According to ML-r2SCAN+rVV10, two-layer AuAgBr4 (remark: this method failed a lab check) has an interfacial work of separation of 0.246 J m⁻².
According to ML-DFT (r2SCAN), a (100) slab of Ag2S4ScY (P2/m, #10) has a surface energy γ of 0.42 J m⁻².
According to ML-r2SCAN+rVV10, Ca(111)/Y2MoO6(100) (remark: this method failed a lab check) has a separation work of 2.31 J m⁻².
According to ML-r2SCAN with HSE06 band edges, HfPt3 on InAs(110) (remark: this method failed a lab check) has an Ec − EF at the interface of -0.42 eV.
According to an ML model of a learned potential, amorphous Te-Ga-Si-S (21 at.% Ga, 13 at.% Si and 10 at.% S, balance Te) has a ρ_mass of 4.55 g cm⁻³.
At the ML-r2SCAN+rVV10 level, ThOTe(001)/Sr2Ge(100) (remark: this method failed a lab check) shows a separation work of 0.67 J m⁻².
According to ML-r2SCAN+rVV10 with HSE06 band edges, a RbLaS2(10-14)/Mg2PN3(100) stack has a hole barrier from RbLaS2 into Mg2PN3 of -0.73 eV.
According to ML-r2SCAN+U and HSE06, SrMgCoF6 (P-31c) has an electronic part of the relative permittivity (εel) of 2.03.
At the ML-r2SCAN+rVV10 level, amorphous hafnium lanthanum zirconium oxide (Hf0.5La0.35Zr0.15O1.825) (remark: a learned potential made the glass) shows a ΔE_form of -3.76 eV/atom.
According to ML-r2SCAN+rVV10, monolayer MoSi2N4 on TiSe2 has an ideal work of separation (unrelaxed) of 0.29 J m⁻².
According to ML-r2SCAN+rVV10 with HSE06 band edges, the Zr2Ni(101)/tetragonal ZrO2(100) contact, fit 2 (remark: this method failed a lab check) has an Ec − EF at the interface of 1.13 eV.
At the ML-hybrid DFT (HSE06) level, amorphous Se-Ge-Sb (17 at.% Ge and 8 at.% Sb, balance Se) (remark: a learned potential made the glass) shows a predicted Eg excluding tail states of 2.17 eV.
According to ML-r2SCAN+rVV10, AlF3(10-14)/KZnF3(110) (remark: this method failed a lab check) has a separation work of 1.51 J m⁻².
According to ML-r2SCAN+rVV10, the (01-12) surface of Hg3As4O12Cl2 (R-3) has an IP of 7.97 eV.
At the ML-r2SCAN+rVV10 level, As3Ir4S3Si2 (R3, #146) shows a formation enthalpy of -0.59 eV/atom.
According to ML-r2SCAN+rVV10 with HSE06 band edges, a ZnGeN2(010)/AgInTe2(001) stack has a hole barrier from ZnGeN2 into AgInTe2 of -1.61 eV.
At the ML-r2SCAN+rVV10 with HSE06 band edges level, the Vac_Cu defect in Ba3Cu10S15Sn3Sr (Pmc2_1, #26) (in the growth regime where the defect forms most readily) (remark: further charges may be stable) shows a formation energy ΔEf with the Fermi level at the center of the bandgap of 0.09 eV.
According to ML-hybrid DFT (HSE06), Al on S's site in BaGeS3 (P21/c) (remark: further charges may be stable) has a (0/-1) CTL above the VBM of 2.14 eV.
At the ML-DFT (r2SCAN) level, the Mn_Pr + Pr_Mn antisite pair in B4MnPr (Pbam, #55) (charge: 0) shows an antisite pair formation energy (nearby sites) of 4.68 eV.
According to ML-DFT (r2SCAN), TiGa3 on InAlP2(110) has an interface energy E_int of 0.95 J m⁻².
According to ML-DFT-PBEsol, PdMn2Co (Cmcm) has a G of 99 GPa.
According to ML-r2SCAN with HSE06 band edges, the S_i defect in CdMgS2 (Pna2_1, #33) (remark: further charges may be stable) has a (+1/0) CTL above the VBM of 0.73 eV.
At the ML-HSE06 + SOC level, the In0.25Al0.6875Ga0.0625P/In0.25Al0.75P interface, pseudomorphic on Ge(110) (remark: this method failed a lab check) shows an electron barrier from In0.25Al0.6875Ga0.0625P into In0.25Al0.75P of -0.03 eV.
According to ML-r2SCAN+U, PbCo2(PO4)2 (P-1) has an electron effective mass of 13.9 m_e.